{"formula": "non-crystalline Sn₀.₃₆In₀.₃₅Al₀.₂₉O₁.₆₈", "xc": "ML-r2SCAN+rVV10", "remark": "a learned potential made the glass", "density [g/cm³]": 5.91}
{"formula": "amorphous Al39In32Sn23Ga6 oxide", "xc": "ML-r2SCAN+rVV10", "remark": "a learned potential made the glass", "density [g/cm³]": 5.48}
{"formula": "amorphous Zr41Si28Al20Mg11 oxynitride with 90% N", "xc": "ML-r2SCAN+rVV10", "remark": "a learned potential made the glass", "density [g/cm³]": 4.29}
{"formula": "non-crystalline Al₀.₄₆Ta₀.₃Hf₀.₂₄O₁.₉₂", "xc": "ML-r2SCAN+rVV10", "remark": "a learned potential made the glass", "density [g/cm³]": 6.59}
{"formula": "amorphous Sn72S20Al8 oxide", "xc": "ML-r2SCAN+rVV10", "remark": "a learned potential made the glass", "density [g/cm³]": 5.46}
{"formula": "non-crystalline Al₀.₂₈As₀.₁₆S₀.₅₆", "xc": "ML-r2SCAN+rVV10", "remark": "a learned potential made the glass", "density [g/cm³]": 2.79}
{"formula": "non-crystalline Zr₀.₄₃Hf₀.₄Ti₀.₁₄Al₀.₀₃O₁.₉₈₅", "xc": "ML-r2SCAN+rVV10", "remark": "a learned potential made the glass", "density [g/cm³]": 6.87}
{"formula": "amorphous Ge50Se22Ga19Zn9 oxide", "xc": "ML-r2SCAN+rVV10", "remark": "a learned potential made the glass", "density [g/cm³]": 4.16}
{"formula": "non-crystalline Ga₀.₆₆Sn₀.₁₅Zn₀.₁₁W₀.₀₈O₁.₆₄", "xc": "ML-r2SCAN+rVV10", "remark": "a learned potential made the glass", "density [g/cm³]": 5.72}
{"formula": "amorphous Mo67B23W10", "xc": "ML-r²SCAN", "remark": "a learned potential made the glass", "density [g/cm³]": 10.31}
{"formula": "non-crystalline As₀.₁₇Te₀.₀₈Se₀.₅₆S₀.₁₉", "xc": "ML-r2SCAN+rVV10", "remark": "a learned potential made the glass", "density [g/cm³]": 4.07}
{"formula": "amorphous Si86Fe14 oxynitride with 44% N", "xc": "ML-r2SCAN+rVV10", "remark": "a learned potential made the glass", "density [g/cm³]": 2.95}